Machine-learning estimates, not calculations

A single K atom replacing C and substitutional C on the Si site side by side in 4H-SiC was studied in ML-HSE06 (remark: shallow levels aren't counted), where its ε(-1/-2) referenced to the valence band edge equals 2.21 eV.
Within ML-HSE06, C on O's site next to interstitial Cu in o-HfO2 [Pca21] (remark: shallow levels aren't counted) is found to have a transition level above valence band (+1/0) of 2.79 eV.
Within surrogate HSE06, one Cu atom in an interstitial position with the Al_Zn substitutional defect as its nearest neighbour in wurtzite ZnO (remark: shallow levels aren't counted) is found to have a thermodynamic charge transition level (+3/+2) from the valence band of 0.34 eV.
Within ML-estimated HSE06, the Al-on-Zr substitution directly beside an extra Co atom between lattice sites in monoclinic ZrO2 (remark: shallow levels aren't counted) is found to have a 0/-1 ionization level above the VBM of 4.14 eV.